{"formula": "orthorhombic TlGe₂SbO₈", "sg": "Cmmm, orthorhombic", "xc": "ML-r²SCAN", "predicted smallest direct gap including spin–orbit coupling (SOC) [eV]": 1.01}
{"formula": "tetragonal Al₉Bi₃Te₂₄Mo₄Se₂", "sg": "I4/m, tetragonal", "xc": "ML-HSE", "sub-gap reflectivity R": 0.270}
{"formula": "monoclinic LaPd₃Ag", "sg": "C2/c, monoclinic", "xc": "ML-r²SCAN", "N(EF) [per eV per atom]": 0.345}
{"formula": "rhombohedral MgAl₂TiS₆", "sg": "R3, rhombohedral", "xc": "ML-r²SCAN", "mdh* [m_0]": 2.44}